According to ML-HSE, HfPo<sub>3</sub>O<sub>8</sub> in Ia-3 has an electronic permittivity of 5.2.